# Properties predicted by machine learning for known or invented materials (not simulated directly)

Calculations on a neutral Ti vacancy in Ti3Al5 [P4/mmm] (Ti-rich) with ML-r2SCAN meta-GGA yield a defect formation energy of 1.7 eV.
Calculations on the neutral point defect v(Cs) in Cs2CuBr [P4/mmm, #123] (under cesium-rich conditions) with ML-r2SCAN+rVV10 yield a defect formation energy of 1.8 eV.
With ML-r2SCAN meta-GGA, we obtain for the neutral point defect v(S) in PbSe3S4 [Pm, #6] (under sulfur-rich conditions) a defect formation energy of 0.3 eV.
With ML-r2SCAN meta-GGA, we obtain for the neutral point defect v(Ga) in HfGa13Co9Ir2 [Amm2, #38] (under gallium-rich conditions) a defect formation energy of 1.1 eV.